Estimated by a model fitted to DFT

- 4H-carborundum, Si_C–Co_i complex: ML-HSE06 (remark: shallow levels aren't counted) (+3/+2) defect level above the top of the valence band 0.16 eV
- elemental silicon, diffusion of the C_Si-Vac_Si complex, neutral charge state: ML-r2SCAN migration barrier 2.44 eV